Q: What does ML-DFT-r2SCAN give for a TiRh3 contact to 6H-SiC(0001)?
A: The interface energy is 0.77 J/m².

Q: What does ML-DFT-r2SCAN give for a lutetium contact to InGaP2(110)?
A: The interface energy is -3.43 J/m².

Task: estimate the ML-DFT-r2SCAN result for a RuZn3 contact to SiGe(001).
Answer: interface energy 0.75 J/m²

Q: What does ML-DFT-r2SCAN give for a dicobalt silicide contact to silicon(001), with interfacial Pd?
A: The interface energy is 0.54 J/m².